Machine-learning estimates, not calculations

estimated HSE06 gives the interstitial W atom in charge state +2 in SiC (3C) a hopping barrier for long-range diffusion of 2.26 eV.